Estimates for ideal, clean interfaces

nickel monoaluminide (110) (Pm3̄m)/titanium aluminide (001) (P4/mmm) interface
functional: ML-estimated r2SCAN+rVV10
ideal work of separation: 4.12 J m-2

LaCuO₃(112̄0) (R3̄c)/niobium gallium carbide (101̄0) (P6₃/mmc) interface
functional: ML-estimated r2SCAN+rVV10
ideal work of separation: 2.87 J m-2

tungsten carbide (112̄0) (P6̄m2)/aluminum carbide (0001) (R3̄m) interface
functional: ML-estimated r2SCAN+rVV10
remark: this method failed a lab check: work of separation
ideal work of separation: 2.56 J m-2

ruthenium dioxide (100) (P4₂/mnm)/bismuth orthosilicate (110) (I4̄3d) interface
functional: ML-estimated r2SCAN+rVV10
remark: this method failed a lab check: work of separation
ideal work of separation: 1.17 J m-2

thulium oxysulfide (011̄1) (P3̄m1)/boron suboxide (011̄2) (R3̄m) interface
functional: ML-estimated r2SCAN+rVV10
ideal work of separation: 2.27 J m-2

palladium diarsenide (110) (Pa3̄)/bismuth oxyselenide (103) (I4/mmm) interface
functional: ML-estimated r2SCAN+rVV10
remark: this method failed a lab check: work of separation
ideal work of separation: 0.71 J m-2

P63/mcm Hf5Ge3(0001) on P-3m1 La2O2Se(0001)
functional: ML-estimated r2SCAN+rVV10
remark: this method failed a lab check: work of separation
ideal work of separation: 1.76 J m-2

dysprosium dihydride (110) (Fm3̄m)/lutetium oxide (110) (Ia3̄) interface
functional: ML-estimated r2SCAN+rVV10
remark: this method failed a lab check: work of separation
ideal work of separation: 1.79 J m-2

P4/nmm LaSF(101) on P4/nmm BaZrN2(001)
functional: ML-estimated r2SCAN+rVV10
ideal work of separation: 0.75 J m-2

Pmmn Cu3Al(001) on Pnnm FeAs2(010)
functional: ML-estimated r2SCAN+rVV10
remark: this method failed a lab check: work of separation
ideal work of separation: 1.87 J m-2

Fm-3m Pt(110) on Fm-3m K2Pt(110)
functional: ML-estimated r2SCAN+rVV10
remark: this method failed a lab check: work of separation
ideal work of separation: 2.21 J m-2

lanthanum hafnate (110) (Fd3̄m)/sodium magnesium fluoride (001) (Pnma) interface
functional: ML-estimated r2SCAN+rVV10
ideal work of separation: 0.83 J m-2